an ML model of the study of a defect (r²SCAN, against HSE06's band edges) gives a Si dopant on an Al site in Al$_{2}$Se$_{3}$ (Cc, monoclinic) (remark: further charges may be stable) a defect formation energy at mid-gap under the most favorable growth conditions of 1.01 eV.

ML-r²SCAN with HSE06 band edges predicts that an O dopant on a S site in β-In$_{2}$S$_{3}$ (in the growth that favours it most) (remark: further charges may be stable) has a defect formation energy E^f for a mid-gap Fermi level of 0.54 eV.

ML-r²SCAN+rVV10 with HSE06 band edges gives antisite Ag on the As sublattice in AgAsSe$_{3}$ (P4$_{3}$2$_{1}$2, tetragonal) (in the growth that favours it most) (remark: further charges may be stable) a defect formation energy E^f for a mid-gap Fermi level of 0.91 eV.

ML-r²SCAN+rVV10 with HSE06 band edges predicts that Se vacancy in Na2ZnSiSe3S (Pc) (in the growth that favours it most) (remark: further charges may be stable) has a defect formation energy E^f for a mid-gap Fermi level of 1.83 eV.

ML-r²SCAN with HSE06 band edges gives a Pd vacancy in MgTiPd$_{2}$Bi$_{2}$ (I$\bar{4}$2d, tetragonal) (in the growth that favours it most) (remark: further charges may be stable) a defect formation energy E^f for a mid-gap Fermi level of 0.66 eV.

an ML model of the study of a defect (r²SCAN, against HSE06's band edges) predicts that H in an interstitial position in BeAs$_{2}$ (C2/c, monoclinic) (remark: further charges may be stable) has a defect formation energy at mid-gap under the most favorable growth conditions of 2.10 eV.

an ML model of the study of a defect (r²SCAN, against HSE06's band edges) gives a B dopant on a Ge site in BeGeAsP (Cc, monoclinic) (remark: further charges may be stable) a defect formation energy at mid-gap under the most favorable growth conditions of 0.72 eV.

ML-r²SCAN with HSE06 band edges gives Si on Al's site in Cu2AlBSe4 (I-4) (in the growth that favours it most) (remark: further charges may be stable) a defect formation energy E^f for a mid-gap Fermi level of 1.39 eV.

an ML model of the study of a defect (r²SCAN+rVV10, against HSE06's band edges) predicts that interstitial Fe in HgS (P3121) (remark: further charges may be stable) has a defect formation energy at mid-gap under the most favorable growth conditions of 1.38 eV.

an ML model of the study of a defect (r²SCAN, against HSE06's band edges, with one trapped carrier's self-interaction removed) gives Sb on Te's site in P2TeS6 (R3) (remark: further charges may be stable) a defect formation energy at mid-gap under the most favorable growth conditions of 0.23 eV.

ML-r²SCAN with HSE06 band edges predicts that a K dopant on a Zn site in ordered ZnTe$_{0.125}$Se$_{0.875}$ (F$\bar{4}$3m, cubic) (in the growth that favours it most) (remark: further charges may be stable) has a defect formation energy E^f for a mid-gap Fermi level of 2.21 eV.

ML-r²SCAN with HSE06 band edges gives a Li dopant on a Mg site in MgV$_{2}$O$_{6}$ (C2/m, monoclinic) (in the growth that favours it most) (remark: further charges may be stable) a defect formation energy E^f for a mid-gap Fermi level of 0.91 eV.

ML-r²SCAN with HSE06 band edges predicts that N on O's site in SrHfO3 (Pnma) (in the growth that favours it most) (remark: further charges may be stable) has a defect formation energy E^f for a mid-gap Fermi level of 1.18 eV.

an ML model of the study of a defect (r²SCAN, against HSE06's band edges) predicts that interstitial Al in Ba3Al3SbSi2O14 (P321) (remark: further charges may be stable) has a defect formation energy at mid-gap under the most favorable growth conditions of 4.26 eV.

ML-r²SCAN with HSE06 band edges gives a Cu vacancy in CuPb$_{2}$AlSe$_{4}$ (I$\bar{4}$2m, tetragonal) (in the growth that favours it most) (remark: further charges may be stable) a defect formation energy E^f for a mid-gap Fermi level of -0.16 eV.

ML-r²SCAN with HSE06 band edges predicts that a Mg dopant on a Nd site in BaNdGaO$_{4}$ (P2$_{1}$2$_{1}$2$_{1}$, orthorhombic) (in the growth that favours it most) (remark: further charges may be stable) has a defect formation energy E^f for a mid-gap Fermi level of 1.18 eV.

ML-r²SCAN with HSE06 band edges gives H in an interstitial position in TiO$_{2}$ (Pbcn, orthorhombic) (in the growth that favours it most) (remark: further charges may be stable) a defect formation energy E^f for a mid-gap Fermi level of -0.17 eV.

ML-r²SCAN with HSE06 band edges gives Cu on Mg's site in MgO (P42/mnm) (in the growth that favours it most) (remark: further charges may be stable) a defect formation energy E^f for a mid-gap Fermi level of 0.92 eV.

an ML model of the study of a defect (r²SCAN, against HSE06's band edges) predicts that interstitial Sb in Mg2Si (Fm-3m) (remark: further charges may be stable) has a defect formation energy at mid-gap under the most favorable growth conditions of 3.35 eV.

ML-r²SCAN+rVV10 with HSE06 band edges predicts that antisite S on the Se sublattice in KRhGeSeS$_{3}$ (R$\bar{3}$, rhombohedral) (in the growth that favours it most) (remark: further charges may be stable) has a defect formation energy E^f for a mid-gap Fermi level of -0.06 eV.

an ML model of the study of a defect (r²SCAN, against HSE06's band edges) gives H in an interstitial position in Cu$_{2}$ZnHfTe$_{4}$ (I$\bar{4}$, tetragonal) (remark: further charges may be stable) a defect formation energy at mid-gap under the most favorable growth conditions of 1.50 eV.

ML-r²SCAN with HSE06 band edges predicts that a Ca dopant on a La site in La$_{2}$O$_{2}$Se (P$\bar{3}$m1, trigonal) (in the growth that favours it most) (remark: further charges may be stable) has a defect formation energy E^f for a mid-gap Fermi level of -0.07 eV.

an ML model of the study of a defect (r²SCAN, against HSE06's band edges) gives a Ta dopant on a W site in YWN$_{3}$ (C2/c, monoclinic) (remark: further charges may be stable) a defect formation energy at mid-gap under the most favorable growth conditions of 1.19 eV.

ML-r²SCAN+rVV10 with HSE06 band edges gives a Mg dopant on a La site in KLaTe$_{2}$ (R$\bar{3}$m, rhombohedral) (in the growth that favours it most) (remark: further charges may be stable) a defect formation energy E^f for a mid-gap Fermi level of 0.52 eV.

ML-r²SCAN+rVV10 with HSE06 band edges gives antisite As on the Sb sublattice in ordered GaSb$_{0.75}$As$_{0.25}$ (I$\bar{4}$2m, tetragonal) (in the growth that favours it most) (remark: further charges may be stable) a defect formation energy E^f for a mid-gap Fermi level of 0.00 eV.

ML-r²SCAN+rVV10 with HSE06 band edges gives a P dopant on a Te site in Cu$_{3}$VTe$_{4}$ (P$\bar{4}$3m, cubic) (in the growth that favours it most) (remark: further charges may be stable) a defect formation energy E^f for a mid-gap Fermi level of 0.69 eV.

ML-r²SCAN with HSE06 band edges predicts that a La dopant on a Ba site in Ba$_{5}$Ta$_{4}$O$_{15}$ (P$\bar{3}$m1, trigonal) (in the growth that favours it most) (remark: further charges may be stable) has a defect formation energy E^f for a mid-gap Fermi level of -1.64 eV.

an ML model of the study of a defect (r²SCAN, against HSE06's band edges) predicts that Br in an interstitial position in B$_{4}$C (Cm, monoclinic) (remark: further charges may be stable) has a defect formation energy at mid-gap under the most favorable growth conditions of 8.67 eV.

ML-r²SCAN+rVV10 with HSE06 band edges predicts that a Fe dopant on a Cd site in CdSnP$_{2}$ (I$\bar{4}$2d, tetragonal) (in the growth that favours it most) (remark: further charges may be stable) has a defect formation energy E^f for a mid-gap Fermi level of 1.32 eV.

ML-r²SCAN+rVV10 with HSE06 band edges gives antisite Te on the Mg sublattice in MgAl$_{2}$Te$_{4}$ (I$\bar{4}$, tetragonal) (in the growth that favours it most) (remark: further charges may be stable) a defect formation energy E^f for a mid-gap Fermi level of 1.22 eV.

ML-r²SCAN+rVV10 with HSE06 band edges gives a Mg dopant on a Sc site in ScInS$_{3}$ (Cmc2$_{1}$, orthorhombic) (in the growth that favours it most) (remark: further charges may be stable) a defect formation energy E^f for a mid-gap Fermi level of 0.11 eV.

ML-r²SCAN with HSE06 band edges gives a Cs vacancy in Cs$_{6}$W$_{2}$O$_{9}$ (Fm$\bar{3}$m, cubic) (in the growth that favours it most) (remark: further charges may be stable) a defect formation energy E^f for a mid-gap Fermi level of 0.31 eV.